Estimates for ideal, clean interfaces

compound, functional, remark, ideal work of separation [J m⁻²]
P-6m2 MoC(10-10) on Pnnm RuP2(101), ML-predicted r2SCAN+rVV10, this method failed a lab check: work of separation, 3.54